ML estimates for real and hypothetical materials (not simulated directly)

We ran ML-DFT (r2SCAN) on Sc4PtCr12 in Im-3m and found that its universal anisotropy index A^U is 0.104.
We ran ML-DFT (r2SCAN) on Lu₃Mg₄Ni in P4/mmm, tetragonal and found that its universal anisotropy index A^U is 2.9.
We ran ML-DFT (r2SCAN) on MgCrMn in I2₁2₁2₁, orthorhombic and found that its universal anisotropy index A^U is 0.38.
When EuAgAs in P6₃/mmc, hexagonal is calculated with ML-DFT (r2SCAN), the universal anisotropy index A^U is 0.40.
When Ag₃Al₅ in Cm, monoclinic is calculated with ML-DFT (r2SCAN), the universal anisotropy index A^U is 0.35.
We ran ML-DFT (r2SCAN) on Mg₂S₇ in Pnma, orthorhombic and found that its universal anisotropy index A^U is 0.67.
We ran ML-DFT (r2SCAN) on Ta₃In₁₂Pt₁₀Rh₅ in P4/mmm, tetragonal and found that its universal anisotropy index A^U is 0.77.
When Hf₂Zn₂AsPd₄Pt₂₇ in I4̄m2, tetragonal is calculated with ML-DFT (r2SCAN), the universal anisotropy index A^U is 0.37.
When Ti₃Zr₂Si₃ in P6₃/mcm, hexagonal is calculated with ML-DFT (r2SCAN), the universal anisotropy index A^U is 0.180.
When MgCa₃F₈ in Pm3̄m, cubic is calculated with ML-DFT (r2SCAN), the universal anisotropy index A^U is 0.33.
When PtSe in P4₂/mmc, tetragonal is calculated with ML-DFT (r2SCAN), the universal anisotropy index A^U is 4.1.
We ran ML-DFT (r2SCAN) on RbCo16Sn2 in P-3m1 and found that its universal anisotropy index A^U is 4.1.